Rough figures, taken from calculations and perturbed at random.

The approximate r2SCAN functional places the unrelaxed work of separation for CaSi on amorphous ZrO2 (remark: a learned potential made the glass) at 2.44 J/m².
Approximate r2SCAN unrelaxed work of separation for a crystalline ZrN/a-HfO2 stack, interfacial oxygen 7 nm⁻² (remark: a learned potential made the glass): about 4.1 J/m².
If approximate r2SCAN+rVV10 is used for the Pt(100)/monolayer PdS2 junction, the resulting unrelaxed work of separation W_sep is about 2.67 J/m².
Based on approximate r2SCAN+rVV10, the unrelaxed work of separation W_sep for the Td-MoTe2/monolayer TiS3 junction is estimated at about 0.5 J/m².
Result for a largely disordered Sc3Ru/a-Al2O3 stack (remark: a learned potential made the glass), approximate r2SCAN level, unrelaxed work of separation: about 4.02 J/m².
If you need the unrelaxed work of separation for crystalline HfMoC2 on amorphous Al2O3 with 4.5 O/nm² between them (remark: a learned potential made the glass), approximate r2SCAN gives 2.7 J/m².
Checked the approximate r2SCAN+rVV10 unrelaxed work of separation W_sep for monolayer BiOBr on Co(10-10) and got about 0.77 J/m².
The unrelaxed work of separation for an Ag3Sb/a-Al2O3 stack (remark: a learned potential made the glass), according to approximate r2SCAN, is about 0.64 J/m².
